{"compound": "Mg(10-10)/1L-GaS junction", "method": "ML-r2SCAN+rVV10 with HSE06 band edges", "remark": "this method failed a lab check", "barrier height Φ_Bn [eV]": 0.3}
{"compound": "ordered AlSb₀.₂₅As₀.₇₅", "space_group": "No. 215", "system": "migration of the aluminum vacancy, ion charge: 3, path: the easiest", "method": "ML-HSE06 on a learned potential's paths", "E_mig [eV]": 1.6}
{"compound": "W₂Mn₃B", "space_group": "No. 194", "method": "ML-r²SCAN", "ω_p [eV]": 2.3}
{"compound": "non-crystalline hafnium lanthanum oxynitride (La/(Hf+La) = 0.29, N/(N+O) = 0.46)", "method": "ML-r²SCAN", "remark": "a learned potential made the glass", "total dielectric constant (electronic + ionic)": 25}
{"compound": "CoIn₄P₄S", "space_group": "No. 47", "method": "ML-r2SCAN and r2SCAN+rVV10", "static dielectric constant κ": 14}
{"compound": "La9InTe14", "space_group": "P1", "method": "ML-r2SCAN+rVV10", "compression modulus [GPa]": 42}
{"compound": "amorphous Zr62La28Lu10 oxide", "method": "ML-r2SCAN+rVV10", "remark": "a learned potential made the glass", "elastic modulus [GPa]": 115}
{"compound": "Pm3TlC", "space_group": "Fdd2", "system": "(113) surface", "method": "ML-GGA-PBEsol", "E_surf [J/m²]": 1.1}
{"compound": "YTa₃O₉", "space_group": "No. 1", "method": "ML-r²SCAN", "formation enthalpy [eV per atom]": -3.3}
{"compound": "palmierite-type Ba₃P₂O₈(0001)/cubic GaAs(111)B junction", "method": "ML-r2SCAN+rVV10", "remark": "this method failed a lab check", "work of separation per unit area [J/m²]": 0.7}
{"compound": "diamond(111) contacted by IrGa", "method": "ML-r²SCAN", "energy per unit interface area [J/m²]": 3.1}
{"compound": "RhSc₂", "space_group": "No. 191", "system": "Sc–Rh exchange defect, charge: 0", "method": "ML-r²SCAN", "formation energy of a pair of neighbouring anti-site defects [eV]": 2.2}